Properties predicted by machine learning for real and hypothetical materials.

1. Cs5Rb4NaCd3I16 (space group Cc, #9): ML-r2SCAN+rVV10 hole mass 4.4 m_e